{"formula": "Hg2GeTe4", "sg": "No. 82", "xc": "ML-r²SCAN", "largest effective e_31 of a substrate-clamped film [C/m²]": 0.269}
{"formula": "BeZnSe2 (beryllium zinc selenide)", "sg": "No. 122", "xc": "ML-r²SCAN", "largest effective e_31 of a substrate-clamped film [C/m²]": 0.074}
{"formula": "Ba5Mo2O10", "sg": "Cc", "xc": "ML-r2SCAN+U and PBEsol+U", "largest effective e_31 of a substrate-clamped film [C/m²]": 0.84}
{"formula": "HgSbP2", "sg": "No. 122", "xc": "ML-r²SCAN", "largest effective e_31 of a substrate-clamped film [C/m²]": 0.176}